Estimated by a model fitted to DFT

## P-AuBr(001) covered by trigonal Ti2O(10-10)
estimated r2SCAN+rVV10 results
remark: this method failed a lab check: work of separation
work of separation (WoS): 2.18 J m-2

## hexagonal BeO(0001)B covered by hexagonal Zr(0001)
estimated r2SCAN+rVV10 results
remark: this method failed a lab check: work of separation
work of separation (WoS): 1.64 J m-2

## orthorhombic AlInN2(010) [wurtzite (10-10)] covered by cubic ZrIr3(111)
estimated r2SCAN+rVV10 results
remark: this method failed a lab check: work of separation
work of separation (WoS): 2.73 J m-2

## tetragonal Cu2CdSiTe4(001) covered by tetragonal MgH2(100)
estimated r2SCAN+rVV10 results
work of separation (WoS): 0.64 J m-2

## Cd(0001) on ZnF2(110) (rutile structure)
estimated r2SCAN+rVV10 results
remark: this method failed a lab check: a work of adhesion's change between two substrates
interfacial cleavage energy: 0.5 J m-2

## hexagonal VB2(10-12) covered by B2 HoMg(100)
estimated r2SCAN+rVV10 results
work of separation (WoS): 3.76 J m-2

## interface between Pt(111) and LiYF4(101)
estimated r2SCAN+rVV10 results
remark: this method failed a lab check: a work of adhesion's change between two substrates
interfacial cleavage energy: 0.53 J m-2

## Cmcm ZrSi(111) on R-3m RbHoO2(10-14)
estimated r2SCAN+rVV10 results
remark: this method failed a lab check: work of separation
work of separation (WoS): 0.9 J m-2

## P63/mmc K3As(0001) on R-3m Ba3As2O8(0001)
estimated r2SCAN+rVV10 results
work of separation (WoS): 1 J m-2

## cubic Cs2GeF6(110) covered by cubic LuNiSb(110)
estimated r2SCAN+rVV10 results
work of separation (WoS): 0.56 J m-2

## hexagonal CrSi2(10-10) covered by tetragonal InGaSb2(100) [zincblende (110)]
estimated r2SCAN+rVV10 results
work of separation (WoS): 1.93 J m-2

## Pm-3m PrMg(100) on Ibam V6Si5(010)
estimated r2SCAN+rVV10 results
work of separation (WoS): 2.96 J m-2

## Pm-3m AuZn(111) on P63mc Ru7B3(0001)
estimated r2SCAN+rVV10 results
work of separation (WoS): 3.63 J m-2

## cubic NaBr(100) covered by orthorhombic RuAs2(101)
estimated r2SCAN+rVV10 results
work of separation (WoS): 0.34 J m-2

## tetragonal CdSiAs2(101) covered by pyrite-type PdAs2(100)
estimated r2SCAN+rVV10 results
remark: this method failed a lab check: work of separation
work of separation (WoS): 0.72 J m-2

## interface between Sb(0001) and TaC(110)
estimated r2SCAN+rVV10 results
remark: this method has passed no lab check, and failed one on pairs that react
interfacial cleavage energy: 1.49 J m-2

## monoclinic TaON(100) covered by cubic Sc4C3(100)
estimated r2SCAN+rVV10 results
work of separation (WoS): 2.47 J m-2

## Pbcn MgTe2O5(001) on P42/nmc ZrO2(001)
estimated r2SCAN+rVV10 results
work of separation (WoS): 0.43 J m-2

## tetragonal Rb2CaH4(001) covered by cubic YPt3(110)
estimated r2SCAN+rVV10 results
remark: this method failed a lab check: work of separation
work of separation (WoS): 1.43 J m-2

## cubic CoAl2O4(100) covered by pyrite-type CuS2(100)
estimated r2SCAN+rVV10 results
remark: this method failed a lab check: work of separation
work of separation (WoS): 1.09 J m-2

## interface between Mo(110) and Ni2Si(101)
estimated r2SCAN+rVV10 results
remark: this method has passed no lab check, and failed one on pairs that react
interfacial cleavage energy: 4.64 J m-2

## orthorhombic Cu2CdGeS4(010) covered by β-Ba2TiO4(001)
estimated r2SCAN+rVV10 results
work of separation (WoS): 0.76 J m-2

## cubic InSb(100) covered by cubic TiIr3(111)
estimated r2SCAN+rVV10 results
remark: this method failed a lab check: work of separation
work of separation (WoS): 2.42 J m-2

## cubic LaH2(110) covered by tetragonal Pd4Se(100)
estimated r2SCAN+rVV10 results
work of separation (WoS): 3.09 J m-2